Surrogate-model predictions

zinc telluride (110) (F-43m)/lanthanum hafnate (110) (Fd-3m) stack; ML-r²SCAN+rVV10; work of separation: 0.48 J m-2
boron phosphide (100) (F-43m)/zinc antimonate (100) (P42/mnm) stack; ML-r²SCAN+rVV10; work of separation: 3.5 J m-2